Predictions of a model fitted to DFT for known or invented materials (not calculations).

1. Pt7Cu/c-BN (001) stack: ML-r2SCAN with HSE06 band edges (remark: this method failed a lab check) Φ_Bn 3.48 eV
2. Ga1 Na1 O6 S2 in Pnma: ML-r²SCAN formation enthalpy -1.62 eV/atom
3. platinum, isolated Sr solute atom: ML-r²SCAN heat of solution with respect to the pure elemental solute -0.43 eV
4. In1 Pd2 in Fm-3m, neutral missing palladium atom (v_Pd), Pd-rich chemical potentials: ML-r²SCAN formation energy 1.00 eV
5. wurtzite-stannite Cu2CdSiS4 (010) contacted by cubic LaPd3 (111): ML-r2SCAN+rVV10 with HSE06 band edges (remark: this method failed a lab check) Φ_Bn 0.89 eV
6. Pb2 S4 Zr1 in Pbam: ML-HSE06 estimated band gap 1.67 eV
7. Hf3 Se24 Ta1 Ti12 in C2/m: ML-r²SCAN bulk elastic modulus 61 GPa
8. MgNiGe in Pnma, (100) surface: ML-RPBE RPBE E_ad(OH) -1.14 eV
9. Ca2 Ir1 O4(110) surface in Pnma, from the bulk band edges: ML-HSE06 VBM depth below vacuum 5.18 eV
10. Ba4Nb6O19 in I23, N on O's site: an ML model of the study of a defect (r2SCAN, against HSE06's band edges) (remark: further charges may be stable) defect formation enthalpy at mid-gap E_F under the growth conditions most favourable to the defect 2.13 eV
11. tetragonal silver aluminum selenide (110) contacted by cubic cobalt monosilicide (100): ML-r2SCAN+rVV10 with HSE06 band edges (remark: this method failed a lab check) Φ_Bn 0.95 eV
12. Zr2VGa in I4/mmm: ML-r²SCAN formation enthalpy -0.33 eV/atom
13. Al6 Ba2 In6 La5 Sc5 in P4mm: ML-r²SCAN formation enthalpy -0.51 eV/atom
14. silver aluminum sulfide in I-42d, Al–S antisite pair, charge: 0: ML-r2SCAN+rVV10 total energy change on exchanging the positions of two nearby atoms 8.35 eV
15. O3 Rb1 W1 in Pm-3m: ML-r²SCAN rigidity modulus 138 GPa
16. Al1 Hf1 Ir1 Ru1 in F-43m: ML-r²SCAN (remark: without LO-TO splitting) top zone-centre optical mode 269 cm^-1